Approximate values: calculated results with some random noise added.

With exchange and correlation described by approximate r2SCAN (VASP, relaxed, force limit: 0.01, spin orbit: False), the impurity segregation energy from the bulk for Se in a void of the film (site 3, with 2 Hf and 5 Si as neighbours) at a contact of amorphous Hf0.50Si0.50 on Si, sample 4 is -0.28 eV.
Within approximate hybrid DFT (HSE06), the segregation energy E_seg from the Si0.75Ge0.25 interior for C in place of Ge or Si at the interface of Si on Si0.75Ge0.25(001) (1.66×10¹⁴ per cm²) (remark: the alloy is an ordered stand-in) comes to -0.03 eV.
If approximate hybrid DFT (HSE06) is used for Te in place of Ge at the interface of GaAs on Ge(001) (1.55×10¹⁴ per cm²), the resulting interfacial segregation energy (Ge bulk reference) is -0.29 eV.
The impurity segregation energy from the bulk obtained with approximate r2SCAN (VASP, relaxed, k points: 4) for the boron interstitial at site 2 (3 Ti, 2 Ge and 4 Si neighbours) in an amorphous Ti0.50(Si,Ge)0.50 contact layer on Si0.5Ge0.5 (sample 16) is -0.2 eV.
